Predictions of a model fitted to DFT:

compound & symmetry & system & theory & remark & result \\
\hline
Y$_5$O$_2$Nb$_5$ & C2/m & - & ML-LDA & - & shear modulus 46 GPa \\
tetragonal AlInAs$_2$(100) [zincblende (110)]/orthorhombic AlGaN$_2$(100) [wurtzite (11-20)] stack & - & - & ML-r2SCAN+rVV10 with HSE06 band edges & - & valence offset (film less substrate) 1.7 eV \\
TaC(100)/SnS$_2$ monolayer & - & - & ML-r2SCAN+rVV10 & - & unrelaxed work of separation 1.3 J/m² \\
ordered BaNb$_4$Se$_{5.5}$S$_{5.5}$ & P6$_3$22 & - & ML-r²SCAN & - & electronic permittivity 9 \\
TiY/a-HfSiO$_4$, with 2 O/nm² at the interface & - & - & ML-r²SCAN & a learned potential made the glass & unrelaxed work of separation 3.0 J/m² \\
Ta$_2$Rb$_4$K$_2$Te$_{10}$S & P222$_1$ & temperature: 300 & ML-r2SCAN+rVV10 & - & mean lattice thermal conductivity with one isotope of each element at 300 K by the Boltzmann equation in r2SCAN 0.25 W/(m K) \\
Ce$_3$Si$_2$S$_8$I & C2/c & - & ML-r2SCAN+rVV10 & - & hole mass 24 m_e \\
trimagnesium diarsenide (Mg$_3$As$_2$) & R-3c & - & ML-r²SCAN & - & mean lattice thermal conductivity with one isotope of each element at 300 K by the Boltzmann equation in r2SCAN 4 W/(m K) \\
BePd$_2$Si & Fm-3m & - & ML-r²SCAN & - & bulk modulus 191 GPa \\
a-Zr$_{26.9}$Ga$_{4.4}$Hf$_{2.7}$O$_{65.9}$ & - & - & ML-r2SCAN with HSE06's shift & a learned potential made the glass; this method failed a lab check & predicted Tauc gap 5.1 eV \\
iron(III) arsenate (FeAsO$_4$) & P3$_1$21 & molybdenum on the arsenic site (Mo$_\text{As}$) & ML-HSE06 & further charges may be stable & transition level above valence band (0/-1) 4.3 eV \\
Ca2LuScCu2S6 & P21/m & Cu vacancy & ML-r2SCAN+rVV10 with HSE06 band edges & further charges may be stable & transition level above valence band (0/-1) 0.0 eV \\
Fe$_2$Cd$_4$Ba$_9$O$_{18}$ & R-3 & - & ML-G0W0 with spin-orbit coupling & - & predicted band gap 1.4 eV \\
a-Ti$_{20.5}$Ba$_{7.9}$Ge$_5$Si$_{2.5}$O$_{64}$ & - & - & ML-r2SCAN+rVV10 & a learned potential made the glass & Young's modulus 79 GPa \\
In$_x$Ga$_{1-x}$Sb (x = 0.25)/InAs, coherently strained to (001)-oriented In$_{0.375}$Al$_{0.625}$Sb & - & - & ML-HSE06 + spin-orbit coupling & this method failed a lab check & hole barrier from the first layer into the second 0.4 eV \\
Ga2Ti4O9 & Cmcm & - & ML-PBEsol & - & bulk modulus 142 GPa \\
CuBaB$_2$F$_{10}$ & Pmn2$_1$ & - & ML-r2SCAN+rVV10 & - & mean electron mass 27 electron masses \\
amorphous Al65La20Zr15 oxide & - & - & ML-r2SCAN+rVV10 & a learned potential made the glass & density 4.3 g/cm³ \\
Sc$_2$GeSe$_5$ & P2$_1$/c & - & ML-HSE06 with spin-orbit coupling where it matters, averaged at 300 K, over all directions & - & mean hole mass in HSE06 0.8 mₑ \\
fluorite-type PtIn$_2$(111)/hexagonal CdSe(11-20) & - & - & ML-r2SCAN+rVV10 with HSE06 band edges & this method failed a lab check & electron barrier 0.2 eV \\
LaAuAl5 & P4/mmm & (210) surface & an ML model of the study of adsorption in HSE06+D4 (starting from r2SCAN's structures) & - & adsorption energy of CH3 by HSE06+D4 0.1 eV \\
PdGaSi & P-6m2 & neutral palladium vacancy (V$_\text{Pd}$), Pd-rich & ML-r²SCAN & - & defect formation energy 1.9 eV \\
OsRe$_2$C & P-6m2 & - & ML-r²SCAN & - & shear modulus 249 GPa \\
amorphous Sb37Ga10S53 & - & - & ML-HSE06 & a learned potential made the glass & predicted gap without tail states 2.0 eV \\